Estimates, from a fitted model

For each compound: ML-estimated point of fusion [kelvins]; ML-estimated average atomic volume [Å³/atom]
Br$_{6}$CeRb$_{3}$: 942 40.4
TbH$_{3}$Cl$_{6}$: 443 21.2
KNbCl$_{6}$ (potassium hexachloroniobate(V)): 625 27.8
CoYSb$_{5}$: 1218 24.3
Si$_{2}$Rh$_{3}$SeS: 1387 15.49
CrAgZr$_{2}$S$_{6}$ [P2/c]: 1527 20.1
F (fluorine): 78.0 15.15
ZrCl$_{4}$O$_{12}$: 480 14.85
Tm26Nb8In9: 1540 25.7
Nb$_{3}$CaClO$_{8}$: 1681 14.21
Lu26Fe8C9: 1644 19.83
Pb$_{2}$Fe: 781 21.8
FeIn [Pm$\bar{3}$m]: 1218 17.24
La$_{2}$K$_{3}$Sb$_{3}$: 1372 37.2
Si$_{0.81}$Ge$_{0.19}$ [Fd$\bar{3}$m]: 1511 20.5
Er6Al2Fe: 1252 24.6
Mg3CrO6: 1511 11.21
V$_{2}$PrLi$_{14}$N$_{9}$: 1359 10.07
NaSeON: 538 18.02
K3BiCl6 [Fm-3m]: 787 31.2
K6H2Pd3Cl14: 625 26.0
CeK$_{3}$Br$_{6}$: 910 36.9
Eu$_{4}$P$_{2}$O: 1728 25.4
Ca2Ag: 882 31.8